Predictions of a model fitted to DFT for real and hypothetical materials

ML-r2SCAN+rVV10 with HSE06 band edges predicts that hexagonal NbAu2(10-10) on antifluorite K2S(111) (remark: this method failed a lab check) has a Schottky barrier to the conduction band of 0.0 eV.

ML-r2SCAN+rVV10 with HSE06 band edges predicts that the Ru(0001)/1L-h-BN junction (remark: this method failed a lab check) has a Schottky barrier to the conduction band of 2.9 eV.